# Values estimated by a neural network for possibly hypothetical materials (not simulated directly)

In₈Sn₈CN₇ [F4̄3m] by ML-r²SCAN => E_coh per atom 3.50 eV per atom
Ir₂BGa₃ [R3̄c] by ML-r²SCAN => interband ε_2 at 1 eV 18.5
LaMg2NbN4 [Pmn21] by ML-r²SCAN => m_e*[001] 0.82 m_0
Rh2AuGe4 [R-3m] by ML-r²SCAN => ⟨ε_2^inter⟩ (800–2500 nm) 31.2